Surrogate-model predictions

| Formula | Symmetry | Case | Method | Result |
|---|---|---|---|---|
| zinc-blende SiGe | F-43m | nearest-neighbor pair of P in place of one Ge atom and O replacing a Ge atom, an ordered alloy | surrogate HSE06 | binding energy of the -1 complex 1.12 eV |
| β-Ga2O3 | - | Sc_Ga-Si_Ga pair | estimated HSE06 | charge-neutral pair binding energy 0.07 eV |
| zinc-blende ZnSe | - | Ti at a Zn site beside P on the Zn site | ML-predicted HSE06 | E_B (neutral) 0.53 eV |
| rutile GeO2 | - | nearest-neighbour pair of the Cl_O substitutional defect and the S_O substitutional defect | surrogate HSE06 | complex binding energy for total charge +5 -0.69 eV |
| HfZrO4 | Pc | B on Zr's site next to interstitial F, an ordered alloy | ML-estimated HSE06 | binding energy (positive if they attract) (Fermi level at mid-gap) 0.5 eV |
| baddeleyite-type HfO2 | - | 1NN complex of the Li_Hf substitutional defect with Sn substituting for Hf | estimated HSE06 | neutral complex dissociation energy 0.25 eV |
| α-Al2O3 | - | P-on-Al substitution next to one Fe atom in place of a host Al atom | estimated HSE06 | binding energy of the pair in charge state +1 1.35 eV |
| silicon | - | interstitial Ni atom immediately neighbouring the Ni interstitial | estimated HSE06 | binding energy evaluated at the conduction band's bottom 0.12 eV |
| zinc-blende ZnS | - | complex of a chromium interstitial and a lithium interstitial | ML-HSE06 | binding energy (Fermi level at the conduction band's bottom) 0.66 eV |
| rutile SnO2 | - | Ta_Sn substitution next to interstitial F | ML-HSE06 | binding energy (positive if they attract) (Ta_Sn(+1) + F_i(0) → Ta_Sn–F_i(+1)) 0.38 eV |
| anatase TiO2 | - | nearest-neighbor pair of a Sc_Ti substitution and a Na atom occupying a Ti site | ML-predicted HSE06 | charge-neutral pair binding energy 0.59 eV |
| crystalline InGaZnO4, with Ga and Zn ordered in rows | - | complex of substitutional niobium on the zinc sublattice and a tantalum atom occupying a gallium site | surrogate HSE06 | energy lowering upon pairing, Nb_Zn(+2) + Ta_Ga(+2) → Nb_Zn–Ta_Ga(+4) -1.01 eV |